ML estimates (not first-principles results)

When a (001) slab of Mn6CrO7 (P-4m2) (from the bulk band edges) is calculated with ML-HSE06 hybrid DFT, the IP is 4.70 eV.
We ran ML-r2SCAN meta-GGA on a (001) slab of Zr2Ir3Sn2 (P4/n) and found that its surface energy σ is 1.51 J/m^2.
When Pm-3m TbMg(110) on I-4 Cu2ZnGeTe4(001) is calculated with ML-r2SCAN+rVV10 with HSE06 band edges (remark: this method failed a lab check; 4f levels left out), the electron injection barrier is 0.01 eV.
When a Zr_Y center in SrY2O4 (strontium yttrium oxide) (Cmcm) is calculated with ML-r2SCAN with HSE06 band edges (remark: further charges may be stable), the (0/1+) CTL above the VBM is 4.36 eV.
When TiAs4O12 (Cmmm) is calculated with ML-r2SCAN meta-GGA, the ΔH_f is -1.50 eV/atom.
We ran ML-r2SCAN meta-GGA on amorphous Hf16.3Si8.7Ti8.3O66.7 (remark: a learned potential made the glass) and found that its static relative permittivity is 14.7.
We ran ML-r2SCAN+rVV10 on Cs3K2Rb2H7 (P21/m) and found that its hole effective mass m_p* is 1.39 m_e.
When the (0001) surface of ErMnRu2B4 (P-6m2) is calculated with ML-r2SCAN meta-GGA, the work function Φ is 3.02 eV.
When Rb6Hf19IrO43 (R-3c) is calculated with ML-r2SCAN meta-GGA, the ΔH_f is -3.38 eV/atom.
When a neutral Vac_N center in Li2NiHfZrN4 (P3m1) (N-rich limit) is calculated with ML-r2SCAN meta-GGA, the formation energy is 2.40 eV.
When LiNi2Ir (I4/mmm) is calculated with ML-r2SCAN meta-GGA, the compression modulus is 182 GPa.
We ran an ML model of a dielectric-dependent hybrid + spin-orbit coupling on β-Al0.25Ga1.75O3/β-Lu2Po3 on β-Al0.25Ga1.75O3(010) (remark: this method failed a lab check) and found that its valence band offset of β-Al0.25Ga1.75O3 with respect to β-Lu2Po3 is -0.96 eV.
We ran ML-r2SCAN+rVV10 on Nb2GaC (10-10) (P63/mmc) on a GdTaO4 (001) (P2/c) substrate, fit 3 (remark: this method failed a lab check) and found that its work of separation is 0.98 J/m^2.
When Vac_O migration in In2MoSbO8 (Cmmm) (ion charge: -2, path: the easiest) is calculated with ML-r2SCAN+U on a learned potential's paths, the migration barrier is 1.06 eV.
We ran an ML model of a dielectric-dependent hybrid + spin-orbit coupling on the interface of β-AlGa0.75In0.25O3 with β-Al1.25In0.5Ga0.25O3 on β-Ga2O3(010) (remark: this method failed a lab check) and found that its conduction band offset of β-Al1.25In0.5Ga0.25O3 with respect to β-AlIn0.25Ga0.75O3 is -0.22 eV.
When BaIn2MgO (P4/mmm) is calculated with ML-r2SCAN meta-GGA, the plasma frequency is 3.72 eV.